Calculated results with some random noise added

crystal; system; functional; position of the +3/+2 level above the VBM [eV]
wurtzite GaN; missing N atom beside a Sc atom occupying a Ga site; approximate HSE06; 0.37